Crystal & Symmetry & Case & Functional & Result \\
\hline
Mg$_{5}$NiTeO$_{7}$ & C2/c, no. 15 & calculated at 300 K & ML-r²SCAN+U & monoisotopic lattice thermal conductivity 8 W m-1 K-1 \\
LiCa$_{2}$LaSe$_{4}$ & P2/m, no. 10 & temperature: 300 & ML-r²SCAN+rVV10 & mean κ$_{lat}$ at room temperature with no phonon–isotope scattering (r2SCAN phonon BTE) 2.4 W m-1 K-1 \\